Learned estimates of DFT results for known or invented materials (not calculations).

Calculations on Al2CaScZr (I-4m2, #119) with ML-r2SCAN yield a reflectivity for light of wavelength 650 nm of 52.4 %.